Surrogate-model predictions

According to surrogate r2SCAN, As_C bound to a nearest-neighbour C vacancy carrying total charge +3 in 4H-SiC has a migration barrier of 5.86 eV.
At the ML-estimated r2SCAN level, cobalt migration by the interstitial mechanism in ZnSe (F-43m) (zinc-blende, charge +2) shows an activation energy for migration of 0.38 eV.
At the ML-predicted HSE06 level, the nearest-neighbour pair of one As atom in place of a host Si atom and a single N atom replacing O in HfSiO4 (I41/amd) shows a binding energy for As_Si(+1) + N_O(0) → As_Si–N_O(+1) of 0.43 eV.
At the ML-predicted HSE06 level, C on the N site paired with a F atom at an interstitial site in wurtzite GaN shows a binding energy (positive if they attract) (C_N(0) + F_i(0) → C_N–F_i(0)) of 1.78 eV.
At the ML-estimated HSE06 level, the nearest-neighbour pair of Hf occupying one Zn site and a vacancy on the In sublattice in crystalline InGaZnO4, with Ga and Zn ordered in rows shows a binding energy (positive if they attract) (between neutral defects) of 4.88 eV.
At the ML-predicted HSE06 level, Ba on B's site next to Na on B's site in h-BN (P63/mmc) (remark: shallow levels aren't counted) shows a -1/-2 level relative to the VBM of 3.44 eV.
According to ML-HSE06, Al on Ca's site next to interstitial F in CaF2 (Fm-3m) has a binding energy evaluated at the conduction band's bottom of 0.03 eV.
According to surrogate HSE06, C replacing a P atom next to Cl replacing a P atom in zinc-blende InP has an equilibrium binding energy at the valence band's top of 0.6 eV.
According to estimated HSE06, the nearest-neighbour pair of the In_Mg substitutional defect and the F_O substitutional defect in MgO (Fm-3m) has a binding energy (positive if they attract) (F_O(+1) + In_Mg(+1) → F_O–In_Mg(+2)) of -0.64 eV.
At the surrogate HSE06 level, C_O–V_O pair in charge state 0 in Y3Al5O12 (garnet) shows a migration enthalpy of 1.81 eV.
According to surrogate HSE06, a complex of Ge on the Si sublattice and the Cu interstitial at nearest-neighbour separation in α-quartz SiO2 (remark: shallow levels aren't counted) has a +2/+1 ionization level above the VBM of 1.32 eV.
At the estimated HSE06 level, interstitial Mn diffusion in Al2O3 (C2/m) (θ-phase, charge +3) shows a long-range migration barrier of 0.98 eV.
At the ML-estimated HSE06 level, W on Hf's site next to a vacancy of O in HfZrO4 (Pc) (an ordered alloy) shows a pair binding energy for a Fermi level at the host's own trapped hole's level of -0.09 eV.
According to ML-estimated HSE06, Al substituting for Si as a nearest neighbour of one Cl atom in an interstitial position in silicon has a pair binding energy for a Fermi level at the valence band's top of 1 eV.
According to ML-predicted HSE06, Cl replacing an O atom next to a Li atom at an interstitial site in rutile TiO2 has a charge-neutral pair binding energy of -0.01 eV.
According to surrogate HSE06, an interstitial Fe atom in the first coordination shell of an extra H atom between lattice sites in wurtzite AlN has a binding energy when E_F lies at the conduction band's bottom of 0.32 eV.
According to ML-estimated HSE06, a complex of magnesium in place of one gallium atom and substitutional sodium on the gallium sublattice in cubic GaP (remark: shallow levels aren't counted) has a position of the -1/-2 level above the VBM of 0.59 eV.
At the ML-HSE06 level, the Nb_W-Re_W pair in tungstenite (WS2) (P63/mmc) shows a binding energy (attraction positive) for Nb_W(-1) + Re_W(+1) → Nb_W–Re_W(0) of 0.43 eV.
At the ML-predicted HSE06 level, a complex of a Cl atom at an interstitial site and interstitial N in zinc-blende GaAs (remark: shallow levels aren't counted) shows a ε(+2/+1) measured down from the conduction band edge of 1.28 eV.
According to ML-predicted HSE06, a Hf_Sr substitution paired with Y in place of one Ti atom in tetragonal SrTiO3 has a binding energy (positive if they attract) (Hf_Sr(+2) + Y_Ti(-1) → Hf_Sr–Y_Ti(+1)) of 0.15 eV.
According to ML-predicted HSE06, W on Ga's site next to interstitial Ga in β-Ga2O3 (remark: shallow levels aren't counted) has a position of the +6/+5 level above the VBM of 1.02 eV.
According to ML-HSE06, a Ti atom occupying a Hf site beside a Hf_O substitution in polar orthorhombic HfO2 has an energy released by the reaction Hf_O(-2) + Ti_Hf(-2) → Hf_O–Ti_Hf(-4) of 0.65 eV.
At the ML-estimated r2SCAN level, vacancy-mediated Al_Zr (V_Zr partner) carrying total charge -5 in ZrO2 (P21/c) (monoclinic) shows a kinetic barrier to long-range diffusion of 2.23 eV.
According to ML-estimated HSE06, a single F atom replacing O paired with the As_N substitutional defect at nearest-neighbour distance in orthorhombic Si2N2O (remark: shallow levels aren't counted) has a CBM-referenced depth of ε(+1/-1) of 2.91 eV.
According to ML-HSE06, S on Ge's site next to Sc on Ge's site in zinc-blende SiGe (an ordered alloy) (remark: shallow levels aren't counted) has a +1/0 level, VBM-referenced of 0.87 eV.
At the surrogate HSE06 level, the Mn interstitial directly beside an empty Sn lattice site in rutile SnO2 (remark: shallow levels aren't counted) shows a thermodynamic +1/-1 level above the valence band of 1.92 eV.
According to surrogate r2SCAN, substitutional Zn on the N sublattice diffusing with a N vacancy in TaN (P-6m2) (WC-type) has a long-range migration barrier of 4.91 eV.
According to ML-predicted HSE06, the V_C-Cl_i complex in diamond (C) (remark: shallow levels aren't counted) has a thermodynamic charge transition level (-1/-2) from the valence band of 5.29 eV.
At the estimated HSE06 level, a vacancy of Al next to a vacancy of La in rhombohedral LaAlO3 (R-3c) (remark: shallow levels aren't counted) shows a location of ε(+2/+1) above the valence band edge of 0.25 eV.
At the surrogate HSE06 level, the Ga_O-Ga_Sc complex in bixbyite Sc2O3 shows a binding energy of the pair in charge state -2 of 1.28 eV.
At the ML-estimated HSE06 level, Zn occupying one Ge site directly beside O at an interstitial site in diamond-cubic Ge (Fd-3m) shows a complex binding energy for total charge 0 of 0.21 eV.
At the ML-predicted r2SCAN level, Al on interstitial sites [+3] in MoS2 (P63/mmc) (bulk 2H) shows a hopping barrier for long-range diffusion of 1.23 eV.